At the ML model of a dielectric-dependent hybrid with spin–orbit coupling level, K0.5Ag0.5SbO3/KTaO3 on KTa0.5Sb0.5O3(001) (remark: this method failed a lab check) shows a valence band offset Ev(K0.5Ag0.5SbO3) − Ev(KTaO3) of 0.60 eV.
According to an ML model of a dielectric-dependent hybrid with spin–orbit coupling, β-AlIn0.25Ga0.75O3/β-Al1.5In0.5O3 on β-In0.25Ga1.75O3(−201) (remark: this method failed a lab check) has a valence band offset Ev(β-AlIn0.25Ga0.75O3) − Ev(β-Al1.5In0.5O3) of 0.05 eV.
At the ML model of a dielectric-dependent hybrid with spin–orbit coupling level, Ba0.5Ca0.5Hf0.25Sn0.75O3/LaGa0.25Sc0.75O3 on Ba0.5Ca0.5TiO3(001) (remark: this method failed a lab check) shows a valence band offset Ev(Ba0.5Ca0.5Hf0.25Sn0.75O3) − Ev(LaGa0.25Sc0.75O3) of -0.84 eV.
According to an ML model of a dielectric-dependent hybrid with spin–orbit coupling, the interface of BiAlO3 with LaxY1−xScO3 (x = 0.5) on a (001) YAl0.5Sc0.5O3 substrate (remark: this method failed a lab check) has a valence band offset Ev(BiAlO3) − Ev(La0.5Y0.5ScO3) of 0.67 eV.
According to an ML model of a dielectric-dependent hybrid with spin–orbit coupling, the interface of PbTiO3 with La0.5Y0.5Sc0.75In0.25O3 on a (001) PbZrO3 substrate (remark: this method failed a lab check) has a valence band offset Ev(PbTiO3) − Ev(La0.5Y0.5Sc0.75In0.25O3) of 1.10 eV.
According to an ML model of a dielectric-dependent hybrid with spin–orbit coupling, the interface of BaZrO3 with BaZrxSn1−xO3 (x = 0.75) on a (001) BaSnO3 substrate (remark: this method failed a lab check) has a valence band offset Ev(BaZrO3) − Ev(BaZr0.75Sn0.25O3) of 0.08 eV.
According to an ML model of a dielectric-dependent hybrid with spin–orbit coupling, the interface of SrTiO3 with AgTaxNb1−xO3 (x = 0.5) on a (001) CaTiO3 substrate (remark: this method failed a lab check) has a valence band offset Ev(SrTiO3) − Ev(AgTa0.5Nb0.5O3) of -0.78 eV.
At the ML model of a dielectric-dependent hybrid with spin–orbit coupling level, Ba0.5Ca0.5TiO3/Ba0.5Sr0.5TiO3 on Ba0.5Sr0.5Sn0.5Ge0.5O3(001) (remark: this method failed a lab check) shows a valence band offset Ev(Ba0.5Ca0.5TiO3) − Ev(Ba0.5Sr0.5TiO3) of -0.08 eV.
At the ML model of a dielectric-dependent hybrid with spin–orbit coupling level, the interface of PbTiO3 with SrZrO3 on a (001) LaScO3 substrate (remark: this method failed a lab check) shows a valence band offset Ev(PbTiO3) − Ev(SrZrO3) of 1.58 eV.
At the ML model of a dielectric-dependent hybrid with spin–orbit coupling level, the interface of AgTaO3 with NaxAg1−xNbO3 (x = 0.5) on a (001) PrScO3 substrate (remark: this method failed a lab check) shows a valence band offset Ev(AgTaO3) − Ev(Na0.5Ag0.5NbO3) of -0.05 eV.
According to an ML model of a dielectric-dependent hybrid with spin–orbit coupling, the interface of LaGaxSc1−xO3 (x = 0.75) with KTaxNb1−xO3 (x = 0.5) on a (001) EuGaO3 substrate (remark: this method failed a lab check) has a valence band offset Ev(LaGa0.75Sc0.25O3) − Ev(KTa0.5Nb0.5O3) of 0.10 eV.
According to an ML model of a dielectric-dependent hybrid with spin–orbit coupling, the interface of KTaxNb1−xO3 (x = 0.25) with SrxCa1−xSnO3 (x = 0.5) on a (001) SrTiO3 substrate (remark: this method failed a lab check) has a valence band offset Ev(KTa0.25Nb0.75O3) − Ev(Sr0.5Ca0.5SnO3) of 0.61 eV.
According to an ML model of a dielectric-dependent hybrid with spin–orbit coupling, LaInO3/LaYO3 on BiIn0.5Y0.5O3(001) (remark: this method failed a lab check) has a valence band offset Ev(LaInO3) − Ev(LaYO3) of 0.20 eV.
According to an ML model of a dielectric-dependent hybrid with spin–orbit coupling, the interface of β-(InxGa1−x)2O3 (x = 0.125) with β-(AlxGa1−x)2O3 (x = 0.625) on a (−201) β-Ga2O3 substrate (remark: this method failed a lab check) has a valence band offset Ev(β-In0.25Ga1.75O3) − Ev(β-Al1.25Ga0.75O3) of 0.41 eV.
According to an ML model of a dielectric-dependent hybrid with spin–orbit coupling, the interface of BaHfxTi1−xO3 (x = 0.75) with KTaxNb1−xO3 (x = 0.5) on a (001) SrTiO3 substrate (remark: this method failed a lab check) has a valence band offset Ev(BaHf0.75Ti0.25O3) − Ev(KTa0.5Nb0.5O3) of 0.03 eV.
At the ML model of a dielectric-dependent hybrid with spin–orbit coupling level, the interface of PbZrxTi1−xO3 (x = 0.5) with KNbxSb1−xO3 (x = 0.5) on a (001) KTaO3 substrate (remark: this method failed a lab check) shows a valence band offset Ev(PbZr0.5Ti0.5O3) − Ev(KNb0.5Sb0.5O3) of 1.30 eV.
At the ML model of a dielectric-dependent hybrid with spin–orbit coupling level, the interface of BiScO3 with SrSnO3 on a (001) PbHfO3 substrate (remark: this method failed a lab check) shows a valence band offset Ev(BiScO3) − Ev(SrSnO3) of 1.28 eV.
At the ML model of a dielectric-dependent hybrid with spin–orbit coupling level, the interface of BaSnO3 with LaScO3 on a (001) SrTiO3 substrate (remark: this method failed a lab check) shows a valence band offset Ev(BaSnO3) − Ev(LaScO3) of -0.78 eV.
At the ML model of a dielectric-dependent hybrid with spin–orbit coupling level, the interface of PbTiO3 with BiGaO3 on a (001) Sr0.5Pb0.5Zr0.25Ti0.75O3 substrate (remark: this method failed a lab check) shows a valence band offset Ev(PbTiO3) − Ev(BiGaO3) of 0.16 eV.
According to an ML model of a dielectric-dependent hybrid with spin–orbit coupling, the interface of β-Al1.25In0.25Ga0.5O3 with β-(AlxGa1−x)2O3 (x = 0.25) on a (001) β-Ga2O3 substrate (remark: this method failed a lab check) has a valence band offset Ev(β-Al1.25In0.25Ga0.5O3) − Ev(β-Al0.5Ga1.5O3) of -0.24 eV.
According to an ML model of a dielectric-dependent hybrid with spin–orbit coupling, the interface of β-(AlxGa1−x)2O3 (x = 0.75) with β-(AlxGa1−x)2O3 (x = 0.375) on a (001) β-Al0.5Ga1.5O3 substrate (remark: this method failed a lab check) has a valence band offset Ev(β-Al1.5Ga0.5O3) − Ev(β-Al0.75Ga1.25O3) of -0.22 eV.
According to an ML model of a dielectric-dependent hybrid with spin–orbit coupling, PbTiO3/Ba0.5Ca0.5SnO3 on Ba0.5Ca0.5SnO3(001) (remark: this method failed a lab check) has a valence band offset Ev(PbTiO3) − Ev(Ba0.5Ca0.5SnO3) of 1.76 eV.
At the ML model of a dielectric-dependent hybrid with spin–orbit coupling level, the interface of β-Ga2O3 with β-Al0.75In0.5Ga0.75O3 on a (001) β-In0.25Ga1.75O3 substrate (remark: this method failed a lab check) shows a valence band offset Ev(β-Ga2O3) − Ev(β-Al0.75In0.5Ga0.75O3) of -0.02 eV.
According to an ML model of a dielectric-dependent hybrid with spin–orbit coupling, the interface of NaTaO3 with Sr0.5Pb0.5Hf0.25Ti0.75O3 on a (001) Sr0.5Pb0.5SnO3 substrate (remark: this method failed a lab check) has a valence band offset Ev(NaTaO3) − Ev(Sr0.5Pb0.5Hf0.25Ti0.75O3) of -0.84 eV.
According to an ML model of a dielectric-dependent hybrid with spin–orbit coupling, KTa0.5Sb0.5O3/Sr0.5Ca0.5HfO3 on LaScO3(001) (remark: this method failed a lab check) has a valence band offset Ev(KTa0.5Sb0.5O3) − Ev(Sr0.5Ca0.5HfO3) of 0.04 eV.
According to an ML model of a dielectric-dependent hybrid with spin–orbit coupling, the interface of LaInO3 with SrHfO3 on a (001) PbHfO3 substrate (remark: this method failed a lab check) has a valence band offset Ev(LaInO3) − Ev(SrHfO3) of 0.67 eV.
At the ML model of a dielectric-dependent hybrid with spin–orbit coupling level, LaGaO3/LaScO3 on LSAT(001) (remark: this method failed a lab check) shows a valence band offset Ev(LaGaO3) − Ev(LaScO3) of -0.19 eV.
According to an ML model of a dielectric-dependent hybrid with spin–orbit coupling, YInO3/PbHf0.5Ti0.5O3 on PbZr0.25Sn0.75O3(001) (remark: this method failed a lab check) has a valence band offset Ev(YInO3) − Ev(PbHf0.5Ti0.5O3) of -0.78 eV.
At the ML model of a dielectric-dependent hybrid with spin–orbit coupling level, the interface of β-(AlxGa1−x)2O3 (x = 0.75) with β-(AlxIn1−x)2O3 (x = 0.75) on a (010) β-Al0.25In0.25Ga1.5O3 substrate (remark: this method failed a lab check) shows a valence band offset Ev(β-Al1.5Ga0.5O3) − Ev(β-Al1.5In0.5O3) of 0.12 eV.
According to an ML model of a dielectric-dependent hybrid with spin–orbit coupling, β-Al1.5In0.25Ga0.25O3/β-Al0.75Ga1.25O3 on β-In0.25Ga1.75O3(010) (remark: this method failed a lab check) has a valence band offset Ev(β-Al1.5In0.25Ga0.25O3) − Ev(β-Al0.75Ga1.25O3) of -0.23 eV.
At the ML model of a dielectric-dependent hybrid with spin–orbit coupling level, the interface of BaSnO3 with SrHfxTi1−xO3 (x = 0.5) on a (001) BaHf0.75Sn0.25O3 substrate (remark: this method failed a lab check) shows a valence band offset Ev(BaSnO3) − Ev(SrHf0.5Ti0.5O3) of -0.36 eV.
At the ML model of a dielectric-dependent hybrid with spin–orbit coupling level, BaSnO3/Ba0.5Sr0.5HfO3 on SrSnO3(001) (remark: this method failed a lab check) shows a valence band offset Ev(BaSnO3) − Ev(Ba0.5Sr0.5HfO3) of -0.15 eV.